Estimates, from a fitted model

# ML-estimated shear modulus [GPa]; ML-estimated incompressibility [gigapascals]; ML-estimated total thermal conductivity [W/(m K)]; ML-estimated formation enthalpy [eV/at.]; ML-estimated melting point [K]
Si₀.₀₆Ge₀.₉₄O [P4/nmm]: 28.8, 39.0, 3.52, -1.46, 960
SmCrZn4 [Pbam]: 46.5, 83, 10.1, -0.26, 1200
Cs9Cr6CdPbCl33: 7.8, 14.6, 0.54, -1.73, 860
Cr₃DyN₄O₁₂: 32.3, 60, 1.97, -1.41, 1000
N₅Sb₃: 44.2, 59, 11.4, 0.45, 950
MgY2S4: 24.2, 70, 3.39, -2.18, 1800
Nb3.77Si0.23: 41.4, 186, 17.2, -0.09, 2300
HgS0.06Se0.94: 14.9, 55, 0.81, -0.23, 990
MgGe: 31.4, 54, 14.8, -0.21, 980
GeNbTi: 86, 153, 18.8, -0.61, 2200
RbN10: 7.7, 14.9, 1.67, 0.37, 400
Al₂Ge₃Ni₃: 52, 135, 38.4, -0.40, 1200
Sr5CaGa4Pt6O24: 51, 131, 2.63, -1.89, 1700
FeNbZr: 51, 151, 10.6, -0.18, 1700
Ca6Al2Si3N10: 74, 133, 4.42, -1.44, 2000
GeO1.99S0.01: 64, 105, 36.3, -1.95, 1400